Estimates from a network trained on simulations for known or invented materials

CaSe2 (space group I4/mmm), (116) surface plane | ML-r2SCAN+rVV10 | ionization energy: 4.65 eV
a-Sn4Ge26Te27Se43 | ML-r2SCAN+rVV10 (remark: a learned potential made the glass) | per-atom formation energy: -0.11 eV atom⁻¹
single-layer SnS/Nb(110) interface | ML-r2SCAN+rVV10 with HSE06 band edges (remark: this method failed a lab check) | electron Schottky barrier: 0.94 eV
Ge(110) covered by YIn | ML-r2SCAN with HSE06 band edges (remark: this method failed a lab check) | electron Schottky barrier: 0.52 eV
RaY2O4 (space group Pnma), Ra_i diffusion, ion charge: 2, path: the easiest | ML-r2SCAN on a learned potential's paths | diffusion barrier: 0.89 eV
Si(001) covered by PtZn, with segregated C | ML-DFT (r2SCAN) | specific interfacial energy: 0.62 J/m2
SrCdSb2 (space group P4/nmm), Cd and Sr on each other's sites, charge: 0 | ML-DFT (r2SCAN) | formation energy of a close antisite pair: 2.05 eV
Rb2CrH5 (space group P4/mmm) | ML-r2SCAN+rVV10 | shear modulus: 13.0 GPa
a-Nb0.9Zr0.1O2.45 on top of GaN | ML-r2SCAN with hybrid band edges (remark: a learned potential made the glass; this method failed a lab check) | CBO (Nb0.9Zr0.1O2.45 relative to GaN): 0.80 eV
crystalline HfMoC2/a-HfO2, with 7 O/nm² at the interface | ML-DFT (r2SCAN) (remark: a learned potential made the glass; this method failed a lab check) | effective work function (EWF): 4.10 eV
Gd3WS6(AuS3) (space group P63) | ML-hybrid DFT (HSE06) | high-frequency dielectric constant: 7.67
ZrS(001)/VTc(100) interface | ML-r2SCAN+rVV10 (remark: this method failed a lab check) | W_sep: 2.93 J/m2